Surrogate-model predictions

TaSb2(10-1) on a ThNi2(0001) substrate by surrogate r2SCAN+rVV10 -> work of separation 2.55 J/m²
Ca3GeO(121) on an AgInO2(01-12) substrate by surrogate r2SCAN+rVV10 -> work of separation 1.82 J/m²
CoAl(110) coating on LiTaO3(10−10) by surrogate r2SCAN+rVV10 (remark: this method failed a lab check: a work of adhesion's change between two substrates) -> work of separation 1.35 J/m²
P6/mmm LaGa2(10-11) on R-3m CdCN2(01-12) by surrogate r2SCAN+rVV10 (remark: this method failed a lab check: work of separation) -> work of separation 1.15 J/m²
Co2MnGa(110) on a Bi2Al4O9(100) substrate by surrogate r2SCAN+rVV10 (remark: this method failed a lab check: work of separation) -> work of separation 0.7 J/m²
Ni2Ge(001) on a SiO2(100) (I-42d) substrate by surrogate r2SCAN+rVV10 (remark: this method failed a lab check: work of separation) -> work of separation 2.19 J/m²
Ta2Ni(110) on a Pd(111) substrate by surrogate r2SCAN+rVV10 -> work of separation 5.64 J/m²
Cu3Au(111) coating on baddeleyite-structured HfO2(001) by surrogate r2SCAN+rVV10 (remark: this method failed a lab check: a work of adhesion's change between two substrates) -> work of separation 0.91 J/m²